Approximate values from a learned model (not first-principles results).

| Crystal | Space group | Case | Functional | Ionization energy [eV] |
|---|---|---|---|---|
| Ba₂NpVO₆ (211) | Fm3̄m, cubic | from the bulk band edges | ML-r²SCAN | 3.59 |
| BaSr₃Sb₈O₂₄ (112̄0) | P3̄1m, trigonal | from the bulk band edges | ML-r²SCAN | 7.69 |
| Rb₂TiF₆ (101̄0) | P3̄m1, trigonal | from the bulk band edges | ML-HSE06 | 8.83 |
| NaBr·H₂O (001) | Pmma, orthorhombic | from the bulk band edges | ML-HSE06 | 7.25 |
| CdInPSe (011̄5) | R3m, rhombohedral | from the bulk band edges | ML-HSE06 | 5.82 |
| BeSO₄ (101) | Pnma, orthorhombic | from the bulk band edges | ML-r2SCAN+rVV10 | 9.42 |
| BaF₂ (100) | Fm3̄m, cubic | from the bulk band edges | ML-r²SCAN | 7.44 |
| ScFeO₃ (101̄) | P2₁/c, monoclinic | from the bulk band edges | ML-HSE06 | 6.88 |
| K₃V₅O₁₄ (100) | P1̄, triclinic | from the bulk band edges | ML-r²SCAN | 6.48 |
| Y2PoSe2 | Immm | (031) surface, from the bulk band edges | ML-HSE06 | 5.38 |
| CuScCr₂O₈·2H₂O (010) | P1̄, triclinic | from the bulk band edges | ML-r²SCAN | 6.36 |
| Sr₃SiO₅ (100) | P4/ncc, tetragonal | from the bulk band edges | ML-r²SCAN | 3.44 |
| Mn₂FeWO₆ (101̄1) | R3, rhombohedral | from the bulk band edges | ML-r²SCAN | 4.72 |
| CaMgNb₂Ru₂O₁₂ (101̄0) | P6₃/mcm, hexagonal | from the bulk band edges | ML-r²SCAN | 6.60 |
| Ge₃TeSe₂ (112̄0) | P3m1, trigonal | from the bulk band edges | ML-r²SCAN | 4.75 |
| stillwellite-type BaBAsO₅ (011̄2) | - | from the bulk band edges | ML-HSE06 | 8.15 |
| HfMo₄O₁₀ (001) | P1̄, triclinic | from the bulk band edges | ML-r²SCAN | 5.15 |
| ordered Cd₀.₁₂₅Zn₀.₈₇₅Se (310) | I2₁2₁2₁, orthorhombic | from the bulk band edges | ML-r2SCAN+rVV10 | 5.93 |
| Bi₂Mg₇NiO₁₁ (100) | Aem2, orthorhombic | from the bulk band edges | ML-r²SCAN | 4.09 |
| Na₃RhF₆ (100) | C2/m, monoclinic | from the bulk band edges | ML-HSE06 | 6.55 |
| Sr₄MgS₅ (0001) | R3̄m, rhombohedral | from the bulk band edges | ML-HSE06 | 5.71 |
| Hf₄ThTi₇O₂₄ (101̄) | Cc, monoclinic | from the bulk band edges | ML-r²SCAN | 7.25 |
| AcGeIrO₆ (0001) | P3̄1c, trigonal | from the bulk band edges | ML-HSE06 | 3.84 |
| Rb2Fe3O4 | C2/c | (11-1) surface, from the bulk band edges | ML-r2SCAN+U | 2.63 |
| BaGa2TiO6 | C2/c | (10-1) surface, from the bulk band edges | ML-HSE06 | 7.88 |
| SnTeO₄ (110) | I4/mcm, tetragonal | from the bulk band edges | ML-HSE06 | 6.87 |
| CuNaS (110) | Fddd, orthorhombic | from the bulk band edges | ML-r²SCAN | 4.04 |
| GeO₂ (100) | Pna2₁, orthorhombic | from the bulk band edges | ML-HSE06 | 10.02 |
| AsF5 | C2/c | (110) surface, from the bulk band edges | ML-r2SCAN+rVV10 | 10.87 |
| Hg₃(BTe₃)As (001) | P1, triclinic | from the bulk band edges | ML-r²SCAN | 4.82 |
| CuMg₉O₁₀ (301̄) | C2/m, monoclinic | from the bulk band edges | ML-HSE06 | 5.26 |
| Ba₃AsP₃ (100) | P2₁/c, monoclinic | from the bulk band edges | ML-r2SCAN+rVV10 | 3.04 |